Properties predicted by machine learning for known or invented materials (not first-principles results)

We ran ML-r2SCAN+rVV10 on SrTl2Cd3Te7 in R3, #146 and found that its hole mass is 1.0 m_e.
We ran ML-r2SCAN+U on ZrVF5 in C2/c and found that its hole mass is 9 m_e.
We ran ML-r2SCAN+rVV10 on NaLiZnGeO4 in I-4 and found that its hole mass is 3 m_e.
When C9H17B10PO in P-1, #2 is calculated with ML-r2SCAN+rVV10, the hole mass is 14 m_e.
When MgHf2Mo2O12 in P1, #1 is calculated with ML-r2SCAN+U, the hole mass is 11 m_e.
We ran ML-r2SCAN+U on CaSrSi2O6 in C2/c and found that its hole mass is 4 m_e.
When K2SrCdN2 in Cm, #8 is calculated with ML-r2SCAN+rVV10, the hole mass is 3.1 m_e.
We ran ML-r2SCAN+U on CaNiF5 in C2/c, #15 and found that its hole mass is 2.8 m_e.